Output of a DFT surrogate for materials that may not exist (not calculations).

We ran ML-r²SCAN on the (114) surface of RhW2B [I41/amd] and found that its surface formation energy is 2.92 J/m^2. When the (100) surface of tetragonal Zn2BeMg2Te5 [I-4m2] is calculated with ML-r2SCAN+rVV10, the surface formation energy is 0.46 J/m^2. We ran ML-r²SCAN on the (0001) surface of rhombohedral Ni15In11Mg3 [R3m] and found that its surface formation energy is 1.05 J/m^2. When the (111) surface of monoclinic Pd2Ga5V4Mn5Mg2 [C2] is calculated with ML-r²SCAN, the surface formation energy is 1.60 J/m^2.